Cu2InTlPuS4 (space group #19), Tl vacancy | ML-HSE06 (remark: further charges may be stable) | acceptor level (0/-) above E_v: 0.0 eV
amorphous Zr72Ti20La8 oxide | ML-r2SCAN+rVV10 (remark: a learned potential made the glass) | mass density (ρ): 5.3 g/cm3